Machine-learning estimates, not calculations

Within surrogate r²SCAN+rVV10, orthorhombic platinum digermanide (101) on cubic TmMg(110) is found to have a work of separation of 3.14 J/m².